# A fitted model's guesses for known or invented materials (not first-principles results)

ML-r²SCAN+U run on CeNb3Se9 (space group C2/m) finished: K = 31 GPa